These calculated values have been blurred a little, so none is exact

low quartz (SiO2), Cu–C complex (Cu_i–C_O); approximate DFT-HSE06; ε(0/-) − Ev 5.35 eV
α-Al2O3 [R-3c], Zr–C complex (ZrAl–CO); approximate DFT-HSE06; ε(0/-) − Ev 4.9 eV
ZrHfO4 [Pc], Ti–La complex (TiHf–LaZr), alloy with ordered site occupancy; approximate DFT-HSE06; ε(-/2-) − Ev 3.78 eV
baddeleyite-type HfO2, Cu–Mg complex (Cu_i–Mg_Hf); approximate DFT-HSE06; ε(0/-) − Ev 3.62 eV
β-Ga2O3 [C2/m], Zr–S complex (ZrGa–SO); approximate DFT-HSE06; ε(3+/+) − Ev 1.22 eV
ZnGaInO4 [P2/m], vacancy–N complex (VGa–NO), alloy with ordered site occupancy; approximate DFT-HSE06 (remark: the host may rearrange around N_O–v_Ga(+4); N_O–v_Ga(+4) may not be converged; the host may rearrange around N_O–v_Ga(+2)); ε(4+/2+) − Ev 1.18 eV